Machine-learning estimates, not calculations

I4/mmm In(101) on R-3 Mo3Te4(10-11) / ML-estimated r²SCAN+rVV10 / work of separation (WoS): 0.9 J m⁻²
TaSb$_2$(001) on top of ZnGeN$_2$(010) / ML-estimated r²SCAN+rVV10 (remark: this method failed a lab check: work of separation) / work of separation (WoS): 2.8 J m⁻²
Os(10$\bar{1}$0) on top of Ti$_5$Se$_4$(110) / ML-estimated r²SCAN+rVV10 / work of separation (WoS): 2.5 J m⁻²
tetragonal YSi$_2$(101) on top of Pt(111) / ML-estimated r²SCAN+rVV10 / work of separation (WoS): 4.3 J m⁻²
hexagonal MoS$_2$(0001) on top of RbTbSe$_2$(0001) / ML-estimated r²SCAN+rVV10 / work of separation (WoS): 0.3 J m⁻²
V(110) on top of Pd$_{20}$Te$_7$(11$\bar{2}$0) / ML-estimated r²SCAN+rVV10 / work of separation (WoS): 4.1 J m⁻²
Hf(0001) on W-ended W2B(001) (CuAl2 structure) / ML-estimated r²SCAN+rVV10 (remark: this method has passed no lab check, and failed one on pairs that react) / interfacial cleavage energy: 5.2 J m⁻²
P4/mmm MnIr(110) on R-3m RbLuS2(0001) / ML-estimated r²SCAN+rVV10 (remark: this method failed a lab check: work of separation) / work of separation (WoS): 0.4 J m⁻²